Predictions of a model fitted to DFT for known or invented materials

At the ML-DFT (r2SCAN) level, the CuPtTi(102) surface in I4mm, #107 shows a surface energy per unit area of 2.06 J m-2. At the ML-r2SCAN+rVV10 level, the (10-11) surface of Ti3IrTl2C2 in P3m1 shows a surface energy per unit area of 1.90 J m-2. At the ML-DFT (r2SCAN) level, the CuNbGe(11-22) surface in P63/mmc, #194 shows a surface energy per unit area of 1.63 J m-2. At the ML-DFT (r2SCAN) level, the Ga4Ag3LiS8(110) surface in P-4, #81 shows a surface energy per unit area of 0.51 J m-2. According to ML-DFT (r2SCAN), the WK4O5(001) surface in P-1, #2 has a surface energy per unit area of 0.34 J m-2. At the ML-DFT (r2SCAN) level, the TlCd3Sr4(100) surface in I4/mmm, #139 shows a surface energy per unit area of 0.59 J m-2. According to ML-DFT (r2SCAN), the Zr5Si3N(10-11) surface in P63/mcm, #193 has a surface energy per unit area of 2.04 J m-2. According to ML-DFT (PBEsol), the AlTcZr2(001) surface in Pmma, #51 has a surface energy per unit area of 1.64 J m-2. At the ML-r2SCAN+U+rVV10 level, the ZnCuAs2O7(001) surface in P-1, #2 shows a surface energy per unit area of 0.68 J m-2. At the ML-DFT (r2SCAN) level, the LaNbO8Te2(010) surface in Cmce, #64 shows a surface energy per unit area of 0.47 J m-2. At the ML-DFT (r2SCAN) level, the SnTiS3(001) surface in Pnma, #62 shows a surface energy per unit area of 0.13 J m-2. At the ML-DFT (r2SCAN) level, the (01-12) surface of LiAlSiAs2 in R3m shows a surface energy per unit area of 0.69 J m-2. At the ML-r2SCAN+rVV10 level, the CaO4(11-2) surface in C2/c, #15 shows a surface energy per unit area of 0.41 J m-2. According to ML-r2SCAN+rVV10, the (310) surface of In3GaAs in Pm-3m has a surface energy per unit area of 0.45 J m-2. According to ML-r2SCAN+rVV10, the ordered Cs0.25Na0.75(10-10) surface in P63/mmc, #194 has a surface energy per unit area of 0.16 J m-2. At the ML-DFT (r2SCAN) level, the Ti2ZrN2O3(30-1) surface in C2, #5 shows a surface energy per unit area of 1.15 J m-2.